Machine-learning estimates, not calculations

{"formula": "P63/mmc Ti(10-11) on an I4/mcm Ni2B(101) substrate", "xc": "ML-predicted r2SCAN+rVV10", "work of separation per unit area [J/m^2]": 4.92}
{"formula": "C2/m Nb2Se(001) on a P4/mmm K2PtCl4(001) substrate", "xc": "ML-predicted r2SCAN+rVV10", "remark": "this method failed a lab check: work of separation", "work of separation per unit area [J/m^2]": 0.58}
{"formula": "P6/mmm TiB2(10-12) on Pm-3n W(110)", "xc": "ML-predicted r2SCAN+rVV10", "work of separation per unit area [J/m^2]": 4.68}
{"formula": "Fm-3m Au(110) on a P6/mmm YGa2(10-11) substrate", "xc": "ML-predicted r2SCAN+rVV10", "work of separation per unit area [J/m^2]": 2.53}
{"formula": "F-43m ZnS(110) on a Fd-3m Lu2Sn2O7(110) substrate", "xc": "ML-predicted r2SCAN+rVV10", "work of separation per unit area [J/m^2]": 0.9}
{"formula": "P63mc AlN(10-10) on Pnma SrY2O4(001)", "xc": "ML-predicted r2SCAN+rVV10", "work of separation per unit area [J/m^2]": 1.77}
{"formula": "P63/mcm Zr5Si3(10-10) on Pnma Sb2Se3(100)", "xc": "ML-predicted r2SCAN+rVV10", "remark": "this method failed a lab check: work of separation", "work of separation per unit area [J/m^2]": 2.7}
{"formula": "I4/mmm Sr3Ti2O7(001) on a P-1 CaGe2O5(010) substrate", "xc": "ML-predicted r2SCAN+rVV10", "work of separation per unit area [J/m^2]": 0.6}
{"formula": "P63/mmc Ti3Al(10-10) on a P6/mmm ScB2(11-20) substrate", "xc": "ML-predicted r2SCAN+rVV10", "work of separation per unit area [J/m^2]": 3.76}
{"formula": "P63/mcm Sc5Ge3(0001) on P63/mmc Ti2AlN(0001)", "xc": "ML-predicted r2SCAN+rVV10", "work of separation per unit area [J/m^2]": 3.61}
{"formula": "Fm-3m Au(111) on a P63/mmc Al5C3N(0001) substrate", "xc": "ML-predicted r2SCAN+rVV10", "remark": "this method failed a lab check: work of separation", "work of separation per unit area [J/m^2]": 1.17}
{"formula": "P21/c La2Si2O7(011) on an I4/mmm CaO2(001) substrate", "xc": "ML-predicted r2SCAN+rVV10", "work of separation per unit area [J/m^2]": 0.45}